ML-r2SCAN gives a (201) slab of TmAgMo₂O₈ (P4/nnc) a surface energy γ of 0.51 J m⁻².
ML-r2SCAN predicts that the crystalline zirconium carbide/a-ZrO₂ interface (remark: a learned potential made the glass) has an unrelaxed work of separation of 2.08 J m⁻².
ML-r2SCAN gives NiBaBiUO₇ (P2₁/m) an isotopically pure average lattice thermal conductivity at 300 K (r2SCAN, BTE) of 2.06 W/mK.
ML-r²SCAN with HSE06 band edges gives GdSi2 on H-terminated diamond(001) (remark: this method failed a lab check; 4f levels left out) a φ_Bn of 3.89 eV.
ML-r2SCAN predicts that amorphous Si38Ni38Ti24 oxynitride with 23% N (remark: a learned potential made the glass) has an estimated band gap including tail states of 2.15 eV.
ML-r²SCAN+rVV10 with HSE06 band edges predicts that cubic ruthenium aluminide (110) deposited on cubic perovskite potassium trifluoroberyllate (100) (remark: this method failed a lab check) has a φ_Bn of 4.37 eV.
ML-HSE06 + SOC gives the interface of InₓGa₁₋ₓAs (x = 0.6875) with In₀.₅Al₀.₀₆₂₅Ga₀.₄₃₇₅As₀.₃₁₂₅P₀.₆₈₇₅, coherently strained to (110)-oriented In₀.₂₅Ga₀.₇₅As (remark: this method failed a lab check) a VBO (In₀.₆₈₇₅Ga₀.₃₁₂₅As − In₀.₅Al₀.₀₆₂₅Ga₀.₄₃₇₅As₀.₃₁₂₅P₀.₆₈₇₅) of 0.51 eV.
ML-r²SCAN+rVV10 gives a (101) slab of Cs₂ZnVS₄ (Fddd) a surface energy γ of 0.25 J m⁻².
ML-r²SCAN+rVV10 predicts that P21/m ZrSe3(001) on Pm-3m ScAl3(111) (remark: this method failed a lab check) has a work of interfacial separation of 1.10 J m⁻².
ML-HSE06 on a learned potential's paths gives migration of the K interstitial in K₃TaS₄ (I-43m) (ion charge: 1, path: the easiest) a diffusion barrier of 0.12 eV.
an ML model of a dielectric-dependent hybrid + SOC predicts that the interface of β-Al₁.₅In₀.₂₅Ga₀.₂₅O₃ with β-AlₓIn₁₋ₓGaO₃ (x = 0.5), coherently strained to (001)-oriented β-Al₀.₅Ga₁.₅O₃ (remark: this method failed a lab check) has a CBO (β-Al₀.₅In₀.₅GaO₃ − β-Al₁.₅In₀.₂₅Ga₀.₂₅O₃) of -0.95 eV.
ML-r2SCAN gives amorphous Si73P18La9 oxide (remark: a learned potential made the glass) a dielectric constant κ (static) of 5.12.
ML-r²SCAN+rVV10 predicts that LiBa₂RbBr₆ (R3) has a m_h of 7.5 m_e.
ML-r²SCAN+rVV10 predicts that 2L-Ti₃Se₂ (remark: this method failed a lab check) has an interlayer separation energy of 0.464 J m⁻².
ML-r2SCAN predicts that Cs₈K₃RbZr₄O₄F₂₀ (Cc) has a m_h of 30.3 m_e.
ML-r²SCAN+U predicts that Sr₇Ga₂O₁₀ (Amm2) has an estimated band gap of 3.41 eV.
ML-r2SCAN predicts that melt-quenched amorphous Si-Al-O-N (cation ratio Si:Al = 85:15, N/(N+O) = 0.05) (remark: a learned potential made the glass) has a dielectric constant κ (static) of 4.33.
ML-r²SCAN with HSE06 band edges predicts that a S substitutional on O in Sr₁₁MgV₂₄O₇₂ (Pm) (remark: further charges may be stable) has an ε(0/+) − E_v of 1.92 eV.
ML-r2SCAN gives a (01-12) slab of Cs₂NaYF₆ (R-3m) an ionization potential of 7.14 eV.
ML-r2SCAN gives HfTh4C5 (R-3m) an estimated band gap of 0.00 eV.
ML-r²SCANh predicts that K₂CdGeTe₂Se₂ (Fmm2) has an ε_∞ of 5.57.
ML-HSE06 + SOC gives the interface of InₓGa₁₋ₓAs (x = 0.5625) with HgₓMg₁₋ₓS (x = 0.3125), coherently strained to (001)-oriented InP (remark: this method failed a lab check) a CBO (Hg₀.₃₁₂₅Mg₀.₆₈₇₅S − In₀.₅₆₂₅Ga₀.₄₃₇₅As) of 0.37 eV.
ML-HSE06 predicts that Mg₂CdTeO₆ (P2₁/c) has an ε_∞ of 3.50.
ML-r2SCAN gives a (101) slab of Zr₅C₂S (I4/mcm) a vacuum work function of 3.24 eV.
ML-r2SCAN predicts that LaCuAl₃ (I4mm) has an electron-phonon resistivity at 300 K of 14.0 micro-ohm cm.
ML-r2SCAN gives NbO(AsO₄) (Pnma) a m_e* of 1.13 m_e.
ML-r2SCAN predicts that a (01-1) slab of Zr₈Ni₂₁ (P-1) has a surface energy γ of 2.30 J m⁻².
ML-r²SCAN+U gives ZnCoP₂O₇ (P-1) a G of 52 GPa.
ML-r²SCAN+U predicts that Ba₂CrSnO₆ (I4/mmm) (remark: without LO-TO splitting) has a highest Γ-point phonon frequency of 740 1/cm.
ML-r2SCAN gives melt-quenched amorphous Hf-Zr-Al-O-N (cation ratio Hf:Zr:Al = 75:19:6, N/(N+O) = 0.46) (remark: a learned potential made the glass) a dielectric constant κ (static) of 24.9.
ML-r2SCAN predicts that HoRhO₃ perovskite has a m_h of 2.40 m_e.
ML-r²SCAN with HSE06 band edges gives a P substitutional on Si in In₂Si₂O₇ (C2/m) (under the most favorable growth conditions for the defect) (remark: further charges may be stable) a formation energy (E_F = E_g/2) of -0.92 eV.